Estimates, from a fitted model

Columns: ML-estimated fundamental gap [electron volts]; ML-estimated modulus of rigidity [GPa]
Ga1.9Cu0.17S2.83 is 2.6 25.3
HoFe0.6Co0.4O3 is 1.6 81
Ge2MnO7Pb2 is 3.0 32.0
DyAs0.85P0.15O4 is 5.8 59
InMg2O6Sb is 4.1 85
CeAlBr2 is 1.4 13.8
Ag2Se0.25S0.75 is 0.68 14.0
K0.9Tl0.1F (Fm-3m) is 7.5 15.2